Estimates for ideal, clean interfaces

Compound  Functional  W_sep [J/m²]
tetragonal GeO2(100) covered by Ba3In2O6(001)  ML-r²SCAN+rVV10  0.44